Surrogate-model predictions

We ran ML-predicted HSE06 on zinc on the aluminum site beside tin at an aluminum site in wurtzite AlN (remark: shallow levels aren't counted) and found that its transition level for 0/-2 relative to the VBM is 4.97 eV.

We ran surrogate HSE06 on the 0 state of Pt atom at an interstitial site in fluorite CaF2 and found that its hopping barrier for long-range diffusion is 1.01 eV.

When interstitial Ti atoms in the +1 charge state in zinc-blende ZnS is calculated with surrogate HSE06, the migration energy is 1.4 eV.

When the Si_Hf-W_Hf pair in polar orthorhombic HfO2 in Pca21 is calculated with estimated HSE06, the binding energy (positive if they attract) (Si_Hf(-2) + W_Hf(-2) → Si_Hf–W_Hf(-4)) is -0.07 eV.

We ran ML-HSE06 on Ga on the B site next to Ta in place of one B atom in h-BN (remark: shallow levels aren't counted) and found that its location of ε(+2/+1) above the valence band edge is 2.2 eV.

When a complex of Be occupying one C site and a single Fe interstitial at nearest-neighbour separation in diamond (C) is calculated with surrogate HSE06, the pair binding energy at total charge +2 is 4.27 eV.

We ran surrogate HSE06 on Sn occupying one Si site immediately neighbouring one K atom in an interstitial position in alpha-quartz SiO2 in P3221 and found that its binding energy (positive if they attract) (Sn_Si(0) + K_i(+1) → Sn_Si–K_i(+1)) is 0.22 eV.

When an O_i interstitial beside substitutional Ga on the Zr sublattice in HfZrO4 in Pc (an ordered alloy) is calculated with ML-HSE06, the pair binding energy (Ga_Zr(-1) + O_i(+2) → Ga_Zr–O_i(+1)) is 1.12 eV.

We ran surrogate HSE06 on Re at a site normally held by Mo adjacent to a single Re atom replacing Mo in bulk 2H-MoS2 and found that its pair binding energy for a Fermi level at mid-gap is -0.26 eV.

We ran ML-HSE06 on Y substituting for Al with Ga on the O sublattice as its nearest neighbour in α-Al2O3 (remark: shallow levels aren't counted) and found that its transition level above valence band (-1/-2) is 6.26 eV.

When P occupying one Si site immediately neighbouring S substituting for Si in 3C-SiC in F-43m is calculated with estimated HSE06, the equilibrium binding energy at mid-gap is -0.97 eV.

When the Si_O-H_i complex in monoclinic ZrO2 is calculated with estimated HSE06 (remark: shallow levels aren't counted), the transition level above valence band (+5/+3) is 2.44 eV.

We ran ML-HSE06 on the 1NN complex of P occupying one In site with Cl occupying one P site in zinc-blende InP in F-43m and found that its pair binding energy at total charge +1 is 1.49 eV.

We ran estimated HSE06 on the Se_S-Na_i pair in bulk 2H-WS2 and found that its binding energy (positive if they attract) (between neutral defects) is -0.08 eV.

We ran ML-HSE06 on Mg on Ga's site next to Ti on Ga's site in zinc-blende GaAs in F-43m and found that its energy lowering upon pairing, Mg_Ga(-1) + Ti_Ga(+1) → Mg_Ga–Ti_Ga(0) is 0.34 eV.

We ran ML-HSE06 on one Si atom in place of a host Ga atom with I at a site normally held by O as its nearest neighbour in beta-Ga2O3 in C2/m (remark: shallow levels aren't counted) and found that its transition level above valence band (+5/+4) is 0.08 eV.

When the first-neighbour pair formed by an extra Cu atom between lattice sites and a single H interstitial in quartz-type GeO2 is calculated with ML-estimated HSE06, the binding energy (Fermi level at mid-gap) is -0.58 eV.

We ran ML-predicted HSE06 on zirconium at a zinc site beside hafnium substituting for zinc in zinc-blende ZnSe in F-43m and found that its binding energy, neutral complex from neutral partners is 0.14 eV.

We ran ML-estimated HSE06 on C on Be's site next to Nb on Be's site in wurtzite BeO and found that its fixed-charge binding energy (q = +1) is 1.4 eV.

We ran surrogate HSE06 on Cr_i, q = +1 in ZnO in P63mc (wurtzite) and found that its activation energy for migration is 0.7 eV.

When a complex of As at a site normally held by N and a single Ag atom replacing Ga at nearest-neighbour separation in wurtzite GaN is calculated with ML-estimated HSE06 (remark: shallow levels aren't counted), the charge transition level (-1/-2) below the conduction band minimum is 1 eV.

We ran surrogate HSE06 on an iron atom occupying a scandium site next to a hafnium atom occupying a scandium site in cubic Sc2O3 and found that its binding energy (attraction positive) for Fe_Sc(0) + Hf_Sc(+1) → Fe_Sc–Hf_Sc(+1) is 0.09 eV.

When Y migration by the interstitial mechanism in InGaZnO4 in P2/m (ordered crystalline, charge +3) is calculated with estimated HSE06, the migration enthalpy is 1.49 eV.

We ran ML-estimated HSE06 on a Na_La substitution paired with an extra, interstitial Ni atom in hexagonal La2O3 (remark: shallow levels aren't counted) and found that its ε(+2/+1) referenced to the valence band edge is 0.68 eV.

When Sb interstitial [+3] in ZnTe (zinc-blende) is calculated with surrogate r2SCAN, the energy barrier for diffusion (excluding formation) is 1.22 eV.

When vacancy-mediated arsenic diffusion in Y3Al5O12 in Ia-3d (garnet, on O's site, paired with a vacancy of O, charge -1) is calculated with ML-estimated r2SCAN, the long-range migration barrier is 3.61 eV.

When interstitial Cl next to interstitial F in c-Si is calculated with ML-HSE06 (remark: shallow levels aren't counted), the transition level above valence band (+2/0) is 0.22 eV.

When vacancy-assisted O on Si sites (with V_Si) in TiSi2 (C54) is calculated with ML-predicted r2SCAN, the migration energy is 1.05 eV.

We ran ML-predicted HSE06 on the first-neighbour pair formed by Re occupying one Zr site and Hf on the Zr sublattice in zircon, ZrSiO4 and found that its binding energy (Fermi level at the valence band's top) is -0.14 eV.

We ran ML-HSE06 on Sc on Ti's site next to Si on O's site in tetragonal SrTiO3 in I4/mcm (remark: shallow levels aren't counted) and found that its thermodynamic charge transition level (+1/-1) from the valence band is 2.42 eV.

When the N_As-W_B complex in zinc-blende BAs is calculated with ML-estimated HSE06, the pair binding energy at total charge +1 is 1.49 eV.

We ran ML-HSE06 on Hf(Ga) diffusing via V(Ga) in charge state -1 in GaSb in F-43m (zinc-blende) and found that its activation energy for migration is 1.94 eV.